Output of a DFT surrogate for real and hypothetical materials (not simulated directly)

When ZrC on InAs(001) is calculated with ML-r²SCAN, the energy per unit interface area is 0.4 J/m2.
When a RhO₂ contact to O-terminated diamond (001) is calculated with ML-r²SCAN, the energy per unit interface area is -1.5 J/m2.